{"compound": "ordered TiTa0.5Nb0.5Se2", "space_group": "R-3m", "method": "ML-r2SCAN", "modulus of rigidity (G) [GPa]": 62}
{"compound": "Be3HgAs2Se6", "space_group": "P2_1", "method": "ML-r2SCAN", "modulus of rigidity (G) [GPa]": 27.6}
{"compound": "Ba3O2", "space_group": "R3m", "method": "ML-r2SCAN", "modulus of rigidity (G) [GPa]": 8.0}
{"compound": "Pd7C3", "space_group": "P63mc", "method": "ML-r2SCAN", "modulus of rigidity (G) [GPa]": 46.8}